| formula | functional | valence band offset Ev(film) − Ev(substrate) [eV] |
|---|---|---|
| R-3 YI3(0001) on F-43m BN(110) | ML-r2SCAN+rVV10 with HSE06 band edges | 1.13 |
| Fd-3m ZnCr2O4(111) on Fd-3m C(111) | ML-r2SCAN+rVV10 with HSE06 band edges | -0.10 |